Estimated by a model fitted to DFT

{"compound": "Mg(0001)/TiN(110) interface", "method": "estimated r²SCAN+rVV10", "remark": "this method has passed no lab check, and failed one on pairs that react", "reversible work per unit area to separate the interface into two free surfaces [J/m^2]": 2.15}
{"compound": "Ir(110)/AgGaS2(110) interface", "method": "estimated r²SCAN+rVV10", "remark": "this method failed a lab check: work of separation", "work per unit area to separate the interface into two free surfaces [J/m^2]": 2.38}
{"compound": "Cu3Sn(100)/Ta3N5(001) interface", "method": "estimated r²SCAN+rVV10", "remark": "this method failed a lab check: work of separation", "work per unit area to separate the interface into two free surfaces [J/m^2]": 1.3}
{"compound": "Fm-3m ScS(100) on Pnnm CuSe2(010)", "method": "estimated r²SCAN+rVV10", "work per unit area to separate the interface into two free surfaces [J/m^2]": 1.44}
{"compound": "I-42d CdSiAs2(101) on Imma Zn2SnO4(001) [spinel (100)]", "method": "estimated r²SCAN+rVV10", "work per unit area to separate the interface into two free surfaces [J/m^2]": 0.85}
{"compound": "Ti2O3(0001)/Ca2PI(0001) interface", "method": "estimated r²SCAN+rVV10", "remark": "this method failed a lab check: work of separation", "work per unit area to separate the interface into two free surfaces [J/m^2]": 0.52}
{"compound": "β-Co(111)/BAs(111)B interface", "method": "estimated r²SCAN+rVV10", "remark": "this method failed a lab check: work of separation", "work per unit area to separate the interface into two free surfaces [J/m^2]": 2.7}
{"compound": "FeB(001)/SrAg5(10-10) interface", "method": "estimated r²SCAN+rVV10", "work per unit area to separate the interface into two free surfaces [J/m^2]": 2.07}